Estimates, from a fitted model

ML-estimated band gap [eV]:
GaP0.43Sb0.57: 1.29
Ba<sub>2</sub>PbS<sub>4</sub>: 1.83
K<sub>3</sub>InSi<sub>2</sub>O<sub>7</sub>: 4.77
GeS<sub>0.6</sub>Te<sub>0.4</sub>: 0.93
Zr<sub>0.8</sub>Ti<sub>0.2</sub>PbO<sub>3</sub>: 3.70
K2ZrMo3S12: 1.78
ordered TlIn<sub>0.5</sub>Al<sub>0.5</sub>Se<sub>2</sub>: 1.59
LaPS<sub>4</sub>: 3.56
P6<sub>3</sub>mc BiSeCl: 1.33
P2<sub>1</sub>2<sub>1</sub>2<sub>1</sub> Cs<sub>2</sub>ZnSi<sub>3</sub>Te<sub>8</sub>: 1.72
Cs2Sn2Hg3S8: 2.60
K<sub>6</sub>In<sub>0.9</sub>Rh<sub>0.1</sub>Te<sub>4</sub>Cl: 2.00
Fe<sub>2</sub>S<sub>2.4</sub>O<sub>0.6</sub>: 0.85
Be<sub>3</sub>Se<sub>4</sub>: 2.09
K2Ti2Cu2Se9: 0.82
InAs<sub>2</sub>S<sub>4</sub>Br: 2.09